Machine-learning estimates, not calculations

Calculations on the Cu-Re pair (Cu<sub>i</sub>–Re<sub>Ga</sub>) in monoclinic gallium sesquioxide with ML-predicted HSE06 (remark: shallow levels aren't counted) yield a transition level above valence band (+2/+1) of 3.09 eV. Calculations on Sc on Ge's site next to Zr on Ge's site in α-quartz GeO2 [P3121] with ML-predicted HSE06 (remark: shallow levels aren't counted) yield a transition level above valence band (0/-1) of 1.95 eV. Calculations on the F-As pair (F<sub>i</sub>–As<sub>O</sub>) in low quartz (silicon(IV) oxide) with ML-predicted HSE06 (remark: shallow levels aren't counted) yield a transition level above valence band (+2/+1) of 1.11 eV. With ML-HSE06, we obtain for Fe on Ga's site next to Mn on Ga's site in wurtzite GaN [P63mc] a binding energy (positive if they attract) (Fe_Ga(0) + Mn_Ga(-1) → Fe_Ga–Mn_Ga(-1)) of 0.22 eV. Calculations on the C-Cd pair (C<sub>i</sub>–Cd<sub>Hf</sub>) in monoclinic hafnium(IV) oxide with surrogate HSE06 yield a binding energy (positive if they attract) (Cd_Hf(-2) + C_i(+2) → Cd_Hf–C_i(0)) of 2.02 eV. Calculations on the C-Ti pair (C<sub>i</sub>–Ti<sub>Zn</sub>) in wurtzite zinc monoxide [P6<sub>3</sub>mc, #186] with ML-estimated HSE06 yield a binding energy (positive if they attract) (Fermi level at mid-gap) of -0.17 eV. With estimated HSE06, we obtain for the Cu-Pt pair (Cu<sub>i</sub>–Pt<sub>Si</sub>) in diamond cubic elemental silicon [Fd-3m, #227] (remark: shallow levels aren't counted) a transition level above valence band (+1/0) of 0.47 eV. Calculations on the W-Al pair (W<sub>Ti</sub>–Al<sub>Ti</sub>) in antiferrodistortive strontium titanium trioxide with ML-HSE06 yield a binding energy (positive if they attract) (Al_Ti(-1) + W_Ti(+2) → Al_Ti–W_Ti(+1)) of 0.06 eV. With surrogate HSE06, we obtain for the P-Cu pair (P<sub>Si</sub>–Cu<sub>Hf</sub>) in HfSiO<sub>4</sub> (hafnium(IV) silicate) [I4<sub>1</sub>/amd, #141] a binding energy (positive if they attract) (Cu_Hf(-3) + P_Si(-1) → Cu_Hf–P_Si(-4)) of -0.03 eV. Calculations on the I-Ge pair (I<sub>O</sub>–Ge<sub>Y</sub>) in bixbyite yttrium sesquioxide with ML-HSE06 yield a binding energy (positive if they attract) (Ge_Y(-1) + I_O(+1) → Ge_Y–I_O(0)) of 1.49 eV. Calculations on the Fe-Cl pair (Fe<sub>i</sub>–Cl<sub>i</sub>) in C (carbon) [Fd-3m, #227] with ML-predicted HSE06 yield a binding energy (positive if they attract) (Cl_i(-1) + Fe_i(-1) → Cl_i–Fe_i(-2)) of 1.89 eV. With estimated HSE06, we obtain for the Ge-Fe pair (Ge<sub>Mg</sub>–Fe<sub>Mg</sub>) in B1 magnesium monoxide a binding energy (positive if they attract) (Fermi level at mid-gap) of 0.08 eV. With ML-estimated HSE06, we obtain for the Sn-Sn pair (Sn<sub>Si</sub>–Sn<sub>C</sub>) in 3C-carborundum [F-43m, #216] (remark: shallow levels aren't counted) a transition level above valence band (+1/0) of 0.89 eV. With surrogate HSE06, we obtain for the P-Cu pair (P<sub>Ga</sub>–Cu<sub>Ga</sub>) in cubic gallium monoarsenide (remark: shallow levels aren't counted) a transition level above valence band (+1/0) of 0.06 eV. Calculations on interstitial Mo (Mo<sub>i</sub>) diffusion in rhombohedral lanthanum aluminium oxide (singly positive) with ML-predicted r2SCAN yield a migration barrier of 1.65 eV. With surrogate HSE06, we obtain for the K-Hf pair (K<sub>i</sub>–Hf<sub>In</sub>) in c-diindium trioxide a binding energy (positive if they attract) (Hf_In(+1) + K_i(+1) → Hf_In–K_i(+2)) of -0.29 eV. With ML-HSE06, we obtain for the S-Mg pair (S<sub>O</sub>–Mg<sub>Al</sub>) in α-aluminum(III) oxide a binding energy (positive if they attract) (Mg_Al(-1) + S_O(+2) → Mg_Al–S_O(+1)) of 1.28 eV. With surrogate r2SCAN, we obtain for interstitial Br (Br<sub>i</sub>) diffusion in zinc blende gallium monophosphide (triply positive) a migration barrier of 1.67 eV. With estimated HSE06, we obtain for the P-Na pair (P<sub>Si</sub>–Na<sub>Si</sub>) in sinoite (disilicon dinitride oxide) a binding energy (positive if they attract) (Na_Si(-1) + P_Si(+1) → Na_Si–P_Si(0)) of 1.61 eV. With estimated r2SCAN, we obtain for interstitial Cl (Cl<sub>i</sub>) diffusion in hexagonal lanthanum sesquioxide (singly positive) a migration barrier of 1.21 eV. With ML-predicted HSE06, we obtain for the Fe-Si pair (Fe<sub>i</sub>–Si<sub>B</sub>) in hexagonal boron nitride a binding energy (positive if they attract) (Fermi level at the conduction band's bottom) of 1.14 eV. Calculations on the O-B pair (O<sub>Ge</sub>–B<sub>Si</sub>) in zinc blende Si<sub>0.5</sub>Ge<sub>0.5</sub> (an ordered alloy) with estimated HSE06 yield a binding energy (positive if they attract) (B_Si(-1) + O_Ge(+2) → B_Si–O_Ge(+1)) of 1.06 eV. Calculations on the Fe-Sb pair (Fe<sub>i</sub>–Sb<sub>Al</sub>) in w-aluminium nitride with surrogate HSE06 yield a binding energy (positive if they attract) (Sb_Al(+2) + Fe_i(+1) → Sb_Al–Fe_i(+3)) of -1.22 eV. Calculations on the Na-C pair (Na<sub>Mo</sub>–C<sub>S</sub>) in 2H-moly disulfide [P6<sub>3</sub>/mmc, #194] with ML-HSE06 yield a binding energy (positive if they attract) (Fermi level at mid-gap) of 1.22 eV.